Estimated by a model fitted to DFT

Task: estimate the ML-predicted r2SCAN+rVV10 result for orthorhombic ZrO2(110) on tetragonal HfO2(001).
Answer: work of separation 2.25 J/m²

Task: estimate the ML-predicted r2SCAN+rVV10 result for W(110) [Im-3m] on trigonal Ag2F(10-10).
Answer: work of separation 2.57 J/m²